All values below are estimates from a machine-learned model of what the named method would give, not calculations or measurements. Some random noise has been added.

Method: estimated r2SCAN; property: segregation energy; structure: the Ru_i defect in the interfacial region of NbAu2/Si(111) (remark: an idealized interface); value: -1.6 eV.
The value we adopt for the estimated r2SCAN interfacial dopant segregation energy of the Zr5Ge3 (Mn5Si3 type)/Si(111) interface with Sn on the Si sublattice (remark: an idealized interface) is -0.3 eV.
In this work, the segregation energy (energy change on moving the dopant from inside the semiconductor to its most stable interface site) for the Au_i defect at the interface that Si(111) forms with VCoSi (remark: an idealized interface) at the estimated r2SCAN level is -2.0 eV.
For the best-site segregation energy (interface minus semiconductor interior) for Co at an interstitial site at the Ge(110) face beneath a layer of Rh (fcc) (remark: an idealized interface), the estimated r2SCAN value is about -2.0 eV.
Our estimated r2SCAN estimate of the bulk-to-interface transfer energy (dopant energy at the best interface site minus that in the semiconductor) for Yb on SiGe(110) with the Hf_i defect at the interface (remark: an idealized interface) is -2.1 eV.
For reference, the estimated r2SCAN segregation energy (energy change on moving the dopant from inside the semiconductor to its most stable interface site) for the Ag_i defect at the junction of Ta (bcc) and Si(110) (remark: an idealized interface) is -2.8 eV.
The estimated r2SCAN value of the energy of segregation (dopant at the optimal interface site minus dopant in the semiconductor) for a single C interstitial at the interface between amorphous Lu2O3 and Ge(001) (remark: an idealized interface; a learned potential made the glass) is about -1.3 eV.
